A fitted model's guesses for known or invented materials (not simulated directly):

We ran ML-r2SCAN+rVV10 on C5H11F3N2 in P-1 and found that its predicted minimum direct energy gap is 5.2 eV.
We ran ML-HSE06 hybrid DFT on orthorhombic MgMnF4 in Cmmm and found that its predicted minimum direct energy gap is 5.3 eV.
When orthorhombic RbLa2CuS4 in Cmcm is calculated with ML-HSE06 hybrid DFT, the predicted minimum direct energy gap is 2.1 eV.
We ran ML-r2SCAN meta-GGA on monoclinic YAu3Bi2S6 in P2/m and found that its predicted minimum direct energy gap is 1.4 eV.
We ran ML-HSE06 hybrid DFT on orthorhombic LiNbSe3 in Pnma and found that its predicted minimum direct energy gap is 0.8 eV.
We ran ML-HSE06 hybrid DFT on hexagonal Ca3InN3 in P6_3/m and found that its predicted minimum direct energy gap is 1.7 eV.
We ran ML-GW (G0W0 from r2SCAN) on Ga2VO4(AsO4) in I-4m2 and found that its predicted minimum direct energy gap is 5.3 eV.
We ran ML-HSE06 hybrid DFT on cubic TcC3S3Cl in I-43m and found that its predicted minimum direct energy gap is 2.6 eV.
We ran ML-HSE06 hybrid DFT on TlMnSbCl6 in P312 and found that its predicted minimum direct energy gap is 3.9 eV.
We ran ML-r2SCAN meta-GGA on triclinic Pb2Cu2AlF12 in P-1 and found that its predicted minimum direct energy gap is 0.6 eV.
We ran ML-HSE06 hybrid DFT on trigonal SrSn2I6 in P-31m and found that its predicted minimum direct energy gap is 3.0 eV.
When triclinic Sr2Al2HfO7 in P-1 is calculated with ML-HSE06 hybrid DFT, the predicted minimum direct energy gap is 6.0 eV.
We ran ML-r2SCAN+rVV10 on orthorhombic ordered HfTa0.5Nb1.5O7 in P2_12_12_1 and found that its predicted minimum direct energy gap is 3.6 eV.
We ran ML-GW (G0W0 from r2SCAN) on trigonal BaSc2Bi2 in P-3m1 and found that its predicted minimum direct energy gap is 1.0 eV.
We ran ML-r2SCAN meta-GGA on rhombohedral KSiSb in R3m and found that its predicted minimum direct energy gap is 1.2 eV.
When rhombohedral KCd2ClO6 in R3 is calculated with ML-r2SCAN meta-GGA, the predicted minimum direct energy gap is 2.3 eV.
When Bi2SeS2 in R-3m is calculated with ML-r2SCAN+rVV10, the predicted minimum direct energy gap is 1.2 eV.
We ran ML-r2SCAN+rVV10 on monoclinic BaMgSn2S6 in P2_1/c and found that its predicted minimum direct energy gap is 2.1 eV.
We ran ML-HSE06 hybrid DFT on NiPtS2Cl2 in R-3m and found that its predicted minimum direct energy gap is 2.4 eV.
When MgAl2SiC3 in Pbca is calculated with ML-r2SCAN meta-GGA, the predicted minimum direct energy gap is 2.2 eV.
When tetragonal Mg3GaAlTe4 in I-4m2 is calculated with ML-HSE06 hybrid DFT, the predicted minimum direct energy gap is 1.5 eV.
When hexagonal ordered BaTe0.2S0.8 in P6_3/mmc is calculated with ML-HSE06 hybrid DFT, the predicted minimum direct energy gap is 2.3 eV.
When trigonal Bi4As2Se3 in P-3m1 is calculated with ML-r2SCAN meta-GGA, the predicted minimum direct energy gap is 0.4 eV.
We ran ML-r2SCAN+U on orthorhombic Li2Tl3In3F12 in Cmmm and found that its predicted minimum direct energy gap is 3.2 eV.